Values estimated by a neural network (not first-principles results):

Calculations on Ti<sub>4</sub>MoAu<sub>3</sub> (P4/mmm, No. 123) with ML-r2SCAN yield an unscreened Drude plasma frequency ħω_p of 3.88 eV.
With ML-r2SCAN, we obtain for Pt<sub>5</sub>Ni (C2/m, No. 12) an unscreened Drude plasma frequency ħω_p of 6.48 eV.
With ML-r2SCAN, we obtain for ordered V<sub>7</sub>W<sub>0.5</sub>Mo<sub>0.5</sub> (Cmmm, No. 65) an unscreened Drude plasma frequency ħω_p of 5.44 eV.
With ML-r2SCAN, we obtain for Sc<sub>5</sub>Zn<sub>6</sub> (Cmmm, No. 65) an unscreened Drude plasma frequency ħω_p of 3.65 eV.